## BaZn7Ni15Te7O45 (P-1)
ML-DFT-r2SCAN results
electron effective mass: 0.44 m_e

## Rb3Ca4V5P6O30 (Pm)
ML-r2SCAN+U results
hole mass: 11.0 m_e

## Na3TlAu2Se4 (Fm-3m)
ML-DFT-HSE06 results
estimated band gap: 1.28 eV

## NiSn4 (Cc)
ML-DFT-r2SCAN results
remark: without LO-TO splitting
highest zone-center phonon: 199 cm-1

## amorphous 68.4SiO2·21.7K2O·7.9B2O3·2Na2O
ML-DFT-r2SCAN results
remark: a learned potential made the glass
static dielectric constant: 5.60

## LaMgRh (P4/nmm)
ML-r2SCAN+D4 results
shear modulus: 21.5 GPa

## YPdSn (Pnma)
ML-DFT-r2SCAN results
estimated band gap: 0.00 eV

## ErPd2Nb (Fm-3m), (110) surface
an ML model of the study of adsorption in HSE06 (starting from r2SCAN's structures) results
adsorption energy of CO by HSE06: -2.40 eV

## Sr3InGaSi2 (Imm2)
ML-DFT-r2SCAN results
bulk modulus: 44.8 GPa

## monoclinic HfO2(10-1)/rock-salt NaI(100) interface
ML-r2SCAN+rVV10 results
remark: this method failed a lab check
work of separation: 0.59 J/m²

## Cu2S3 (Cmc2_1)
ML-r2SCAN+rVV10 results
formation energy: -0.14 eV/atom

## amorphous Co71P21W8
ML-DFT-r2SCAN results
remark: a learned potential made the glass; the modulus is about 15% above a fully relaxed glass's
Young's modulus: 176 GPa